Ag2Cr3Sn4Si3O24 in R32
functional: ML-DFT (r2SCAN)
remark: without LO-TO splitting
top zone-centre optical mode: 1080 cm^-1

(100)-oriented schafarzikite-type zinc antimonite surface, from the bulk band edges
functional: ML-r2SCAN+U
VBM depth below vacuum: 7.06 eV